None of the values below was calculated or measured; each is a machine-learned estimate of what the named method would yield. Some random noise has been added.

As for a substitutional Se atom placed at the Ta<sub>5</sub>B<sub>6</sub> (relaxed from COD 1511648)-on-Si(110) interface (remark: an idealized interface), the best-site segregation energy with ML-predicted r2SCAN meta-GGA comes out at -1.97 eV.
ML-predicted r2SCAN meta-GGA predicts the segregation energy (final minus initial energy as the dopant leaves the semiconductor interior for the best interface site) for one Se atom in place of a host Ge atom placed at the Mo-on-Ge(110) interface (remark: an idealized interface) to be -2.6 eV.
Question: For the S-on-Si substitution at the junction of PdGa<sub>5</sub> (relaxed from COD 1522867) and Si(110) (remark: an idealized interface), what is the segregation energy (final minus initial energy as the dopant leaves the semiconductor interior for the best interface site) in ML-predicted r2SCAN meta-GGA? Answer: -2.2 eV.
Estimated solute segregation energy (energy with the dopant at its preferred interface site less that with it in the semiconductor) for the B_i defect at the boundary between Si(001) and a film of ScNi<sub>2</sub>Ga (relaxed from COD 1523490) (remark: an idealized interface) (ML-predicted r2SCAN meta-GGA): -3.2 eV.
The interfacial segregation energy obtained with ML-predicted r2SCAN meta-GGA for the Se_Si substitutional defect at the interface that Si(111) forms with Os (remark: an idealized interface) is about -2.39 eV.
Q: What is the ML-predicted r2SCAN meta-GGA dopant segregation energy (positive if the dopant prefers the semiconductor interior to every interface site) for interstitial Co in the interfacial region of Sc<sub>3</sub>Si<sub>5</sub>/Si(001) (remark: an idealized interface)? A: -2.7 eV.
When Se on a host lattice site placed at the Zr<sub>5</sub>Ge<sub>3</sub>-on-SiGe(110) interface (remark: an idealized interface) is treated with ML-predicted r2SCAN meta-GGA, the segregation energy (negative when the best interface site is more stable than a site inside the semiconductor) is -2.9 eV.
In ML-predicted r2SCAN meta-GGA, the best-site segregation energy associated with an extra Li atom between lattice sites at the boundary between Si(110) and a film of Mo<sub>3</sub>Ge (remark: an idealized interface) is -0.7 eV.
With the ML-predicted r2SCAN meta-GGA functional, the bulk-to-interface transfer energy (dopant energy at the best interface site minus that in the semiconductor) for Be at a site normally held by Ge at the interface of Ge(110) with an overlayer of Nb<sub>3</sub>Ge (remark: an idealized interface) works out to -1.39 eV.
Property: energy of segregation (dopant at the optimal interface site minus dopant in the semiconductor); system: substitutional C on the Si site at the interface of Mg on SiGe(110) (remark: an idealized interface); ML-predicted r2SCAN meta-GGA value: -0.10 eV.
If ML-predicted r2SCAN meta-GGA is used for one Co atom in an interstitial position at the boundary between Si(110) and a film of PtTe<sub>2</sub> (remark: an idealized interface), the resulting bulk-to-interface transfer energy (dopant energy at the best interface site minus that in the semiconductor) is about -1.35 eV.
Our ML-predicted r2SCAN meta-GGA estimate of the interfacial segregation energy for the B_i defect placed at the HfSiO<sub>4</sub>-on-Si(001) interface (remark: an idealized interface; a learned potential made the glass) is -0.6 eV.
